{"formula": "IrPd5", "sg": "Cmmm", "xc": "ML-HSE06", "predicted band gap [eV]": 0.00}
{"formula": "C₁₈H₄N₂O₄", "sg": "P2₁/c", "xc": "ML-GW (G0W0 from r2SCAN)", "predicted band gap [eV]": 2.69}
{"formula": "Ba4Gd4AlTe12Au3", "sg": "Cmcm", "xc": "ML-HSE06", "predicted band gap [eV]": 1.26}
{"formula": "BiMnF₆", "sg": "P1̄", "xc": "ML-HSE06", "predicted band gap [eV]": 3.32}
{"formula": "Mg2MnWO6", "sg": "R3", "xc": "ML-HSE06", "predicted band gap [eV]": 3.16}
{"formula": "AlSb₃(NbO₄)₄", "sg": "Pm", "xc": "ML-HSE06", "predicted band gap [eV]": 3.47}
{"formula": "ordered Cs₀.₅Rb₀.₅BF₄", "sg": "R3̄m", "xc": "ML-HSE06", "predicted band gap [eV]": 9.93}
{"formula": "Na2CaZr2Se6", "sg": "C2/m", "xc": "ML-HSE06", "predicted band gap [eV]": 1.87}
{"formula": "Na₃SF", "sg": "Im3̄", "xc": "ML-HSE06", "predicted band gap [eV]": 3.79}
{"formula": "Ca₃HfO₅", "sg": "Pbca", "xc": "ML-G0W0 with spin-orbit coupling", "predicted band gap [eV]": 6.39}
{"formula": "BiTeSe4F", "sg": "C2/m", "xc": "ML-HSE06", "predicted band gap [eV]": 1.03}
{"formula": "RaSiO₃", "sg": "P2₁2₁2₁", "xc": "ML-DD-r2SCANH with spin-orbit coupling", "predicted band gap [eV]": 7.79}
{"formula": "K4(CCo)2Se", "sg": "P4212", "xc": "ML-HSE06", "predicted band gap [eV]": 1.80}
{"formula": "FeZnSi4", "sg": "P4/mmm", "xc": "ML-HSE06", "predicted band gap [eV]": 0.00}
{"formula": "HfMgMnZnSe3O3", "sg": "P-1", "xc": "ML-HSE06", "predicted band gap [eV]": 0.54}
{"formula": "AlZrNbO₆", "sg": "P4₂nm", "xc": "ML-HSE06", "predicted band gap [eV]": 3.89}
{"formula": "Zr3GeTe3", "sg": "I4132", "xc": "ML-HSE06", "predicted band gap [eV]": 0.00}
{"formula": "BaSr₂V₂O₈", "sg": "R3m", "xc": "ML-DD-r2SCANH with spin-orbit coupling", "predicted band gap [eV]": 6.70}
{"formula": "Sr₃BSbN₂", "sg": "Pm3̄m", "xc": "ML-HSE06", "predicted band gap [eV]": 1.64}
{"formula": "TiIrO₄", "sg": "Pma2", "xc": "ML-HSE06", "predicted band gap [eV]": 0.49}
{"formula": "magnesium chromate (MgCrO₄)", "sg": "R3̄c", "xc": "ML-GW (G0W0 from r2SCAN)", "predicted band gap [eV]": 4.88}
{"formula": "Sr₂O(CN₂)", "sg": "Ibam", "xc": "ML-HSE06", "predicted band gap [eV]": 4.51}
{"formula": "Y4TeSe5", "sg": "Pmn21", "xc": "ML-DD-r2SCANH with spin-orbit coupling", "predicted band gap [eV]": 1.35}
{"formula": "MgZn₂GaN₃", "sg": "P6₃mc", "xc": "ML-HSE06", "predicted band gap [eV]": 1.43}
{"formula": "Mg₃RhO₆", "sg": "Ia3̄", "xc": "ML-GW (G0W0 from r2SCAN)", "predicted band gap [eV]": 1.31}
{"formula": "Ca₂BN₂Cl", "sg": "R3̄m", "xc": "ML-DD-RSH-CAM with spin-orbit coupling", "predicted band gap [eV]": 5.68}
{"formula": "CoNbH₆", "sg": "C2", "xc": "ML-HSE06", "predicted band gap [eV]": 0.27}
{"formula": "Cu₂Ga₂Se₅", "sg": "P3̄m1", "xc": "ML-DD-r2SCANH with spin-orbit coupling", "predicted band gap [eV]": 0.57}
{"formula": "PtAs₃", "sg": "Im3̄", "xc": "ML-HSE06", "predicted band gap [eV]": 0.00}
{"formula": "PbSiO₄", "sg": "I4̄", "xc": "ML-HSE06", "predicted band gap [eV]": 3.38}
{"formula": "BaZn₂S₃", "sg": "Cmc2₁", "xc": "ML-DD-r2SCANH with spin-orbit coupling", "predicted band gap [eV]": 3.69}
{"formula": "Ba₁₁P₁₀", "sg": "P6₃/mmc", "xc": "ML-HSE06", "predicted band gap [eV]": 1.17}